Estimates, from a fitted model

For each compound: ML-estimated energy gap [electron-volts]; ML-estimated total thermal conductivity [W/(m K)]; ML-estimated high-frequency dielectric constant; ML-estimated highest phonon frequency [cm⁻¹]
RbH3Pb3Se5O18 is 4.23, 0.9, 3.45, 1375
LaTe1.99TlS0.01 is 1.23, 0.8, 9.0, 135
PbCs2I2N4 is 2.64, 0.78, 3.78, 1421
Gd2Fe0.92Mn0.08CrO6 is 1.78, 3.4, 5.3, 680
KGd0.9Bi0.1O2 (potassium gadolinium bismuth oxide) is 4.06, 2.2, 3.65, 510
Nb2K3AsS11 is 2.06, 1.1, 5.01, 508
Li2Mn0.01Zn0.99SnS4 is 2.79, 4.4, 4.58, 408
R-3m ScCuCa0.0255Sr0.0045O2 is 3.95, 5.5, 4.94, 708
K7Al2ZnP5 is 1.72, 1.2, 5.2, 455
TeMn2O4 is 3.21, 1.7, 4.10, 723
Pb0.4Ca0.072Ba0.228Sr0.3MoO4 is 3.52, 1.7, 4.18, 897
P-31m AlSiTe2.25Se0.75 is 1.74, 1.2, 8.8, 566
As2Sr2O7 is 4.81, 2.2, 2.91, 930
Rb2PdO2 (rubidium palladium oxide) is 1.93, 2.2, 4.22, 505
I-42m Cu3Sb0.7Sn0.3S4 is 0.91, 2.3, 9.7, 349
Sr2Sb2S3Te2 is 1.18, 0.75, 11.5, 294
CsAg0.84Cl2.6Br0.4 is 1.77, 0.41, 5.4, 300
Ni0.94Ge0.82Bi2.02Te4.4S0.6 is 0.27, 0.72, 24.0, 231
CuBi0.03Sb0.97S2 is 1.36, 1.3, 11.8, 337
Rb-Bi compound RbBi is 0.21, 0.9, 9.6, 125
Al0.77In0.23CuS2 (aluminum indium copper sulfide) is 2.75, 2.0, 5.6, 466
NaEu2Cu3S5 is 1.22, 1.4, 8.6, 335
ZnCl2O6 is 6.94, 1.6, 2.71, 1100
Rh0.9Co0.1CuO2 (rhodium cobalt copper oxide) is 1.97, 8, 8.0, 691